ML-r2SCAN with hybrid band edges predicts that the amorphous Ti0.9Si0.1O2/4H-SiC interface (remark: a learned potential made the glass; this method failed a lab check) has a barrier height for electrons going from 4H-SiC to Ti0.9Si0.1O2 of -0.23 eV. ML-r2SCAN with hybrid band edges predicts that the amorphous Ge0.6Hf0.4O1.22N0.52/4H-SiC interface (remark: a learned potential made the glass; this method failed a lab check) has a barrier height for electrons going from 4H-SiC to Ge0.6Hf0.4O1.22N0.52 of 0.21 eV. ML-r2SCAN with hybrid band edges predicts that the amorphous Sr0.6Hf0.4O1.02N0.25/GaN interface (remark: a learned potential made the glass; this method failed a lab check) has a barrier height for electrons going from GaN to Sr0.6Hf0.4O1.02N0.25 of 1.34 eV. ML-r2SCAN with hybrid band edges predicts that amorphous Tb0.7Si0.3O1N0.43 on Ge (remark: a learned potential made the glass; this method failed a lab check; 4f levels left out) has a barrier height for electrons going from Ge to Tb0.7Si0.3O1N0.43 of 2.36 eV.